These calculated values have been blurred a little, so none is exact

bixbyite In2O3, Mo-vacancy pair (Mo_In–V_In) | approximate DFT-HSE06 | binding energy (isolated defects minus complex) for Mo_In• + V_In′ → (Mo_In–V_In)×: 3.28 eV
θ-Al2O3 (C2/m), Hf on Al's site next to interstitial H | approximate DFT-HSE06 | binding energy (isolated defects minus complex) for neutral pair from neutral constituents: 3.96 eV